Output of a DFT surrogate for materials that may not exist (not first-principles results)

ML-r²SCAN+rVV10 predicts that the cubic Ta(111)/rhombohedral MoB2(10-11) interface (remark: this method failed a lab check) has a work of separation of 5.26 J/m².
ML-r²SCAN+rVV10 predicts that the tetragonal TaO2(100)/orthorhombic Sr3P4(010) interface (remark: this method failed a lab check) has a work of separation of 1.12 J/m².
ML-r²SCAN+rVV10 predicts that the hexagonal Co(0001)/tetragonal ZrSiS(001) interface (remark: this method failed a lab check) has a work of separation of 1.70 J/m².
ML-r²SCAN+rVV10 predicts that F-43m CdTe(100) on C2/m ZnV2O6(10-1) (remark: this method failed a lab check) has a work of separation of 0.35 J/m².
ML-r²SCAN+rVV10 gives the hexagonal Mg(10-10)/cubic Pt(111) interface (remark: this method failed a lab check) a work of separation of 3.86 J/m².
ML-r²SCAN+rVV10 gives the cubic Ir3Ge7(110)/tetragonal CaWO4(001) interface (remark: this method failed a lab check) a work of separation of 0.55 J/m².
ML-r²SCAN+rVV10 predicts that the cubic Ta(110)/rhombohedral Bi2GeTe4(0001) interface, fit 2 (remark: this method failed a lab check) has a work of separation of 2.19 J/m².
ML-r²SCAN+rVV10 predicts that P4/nmm LaSF(001) on F-43m GaSb(100) (remark: this method failed a lab check) has a work of separation of 0.61 J/m².
ML-r²SCAN+rVV10 gives the orthorhombic YSi(001)/orthorhombic CaPtO3(110) interface (remark: this method failed a lab check) a work of separation of 4.21 J/m².
ML-r²SCAN+rVV10 gives the tetragonal Ca4Sb2O(001)/cubic HfMo2(110) interface (remark: this method failed a lab check) a work of separation of 2.01 J/m².
ML-r²SCAN+rVV10 predicts that the cubic Au(111)/cubic Th(111) interface, fit 2 (remark: this method failed a lab check) has a work of separation of 3.32 J/m².
ML-r²SCAN+rVV10 predicts that the orthorhombic SrRuO3(010)/cubic LuPd(100) interface (remark: this method failed a lab check) has a work of separation of 5.73 J/m².
ML-r²SCAN+rVV10 predicts that the cubic HoAs(100)/hexagonal MoTe2(0001) interface, fit 2 (remark: this method failed a lab check) has a work of separation of 0.43 J/m².
ML-r²SCAN+rVV10 gives the trigonal Ta2C(0001)/trigonal CaMg2Sb2(0001) interface (remark: this method failed a lab check) a work of separation of 2.04 J/m².
ML-r²SCAN+rVV10 gives the cubic Na(100)/tetragonal InGaAs2(100) [zincblende (110)] interface (remark: this method failed a lab check) a work of separation of 0.91 J/m².
ML-r²SCAN+rVV10 gives the hexagonal BaAg5(11-21)/4H SiC(11-20) interface (remark: this method failed a lab check) a work of separation of 1.74 J/m².
ML-r²SCAN+rVV10 predicts that the tetragonal In(001)/cubic CsPbF3(100) interface (remark: this method failed a lab check) has a work of separation of 0.34 J/m².
ML-r²SCAN+rVV10 gives Fd-3m Mg2GeO4(110) on Fm-3m K2PtCl6(111) (remark: this method failed a lab check) a work of separation of 0.57 J/m².
ML-r²SCAN+rVV10 predicts that Fd-3m LaMg2(100) on Fd-3m Ca2Nb2O7(110) (remark: this method failed a lab check) has a work of separation of 1.74 J/m².
ML-r²SCAN+rVV10 gives the rhombohedral RbPrSe2(0001)/trigonal Ge2Sb2Te5(0001) interface (remark: this method failed a lab check) a work of separation of 0.23 J/m².
ML-r²SCAN+rVV10 gives Pa-3 RuS2(100) on Fm-3m SrO(100) (remark: this method failed a lab check) a work of separation of 0.53 J/m².
ML-r²SCAN+rVV10 predicts that the cubic BeS(100)/rhombohedral RbHoSe2(10-11) interface (remark: this method failed a lab check) has a work of separation of 0.57 J/m².
ML-r²SCAN+rVV10 predicts that the rhombohedral Ba3W2O9(11-20)/monoclinic Ga2O3(100) interface (remark: this method failed a lab check) has a work of separation of 0.63 J/m².
ML-r²SCAN+rVV10 predicts that the rhombohedral RhF3(01-12)/orthorhombic NiGe(001) interface (remark: this method failed a lab check) has a work of separation of 1.93 J/m².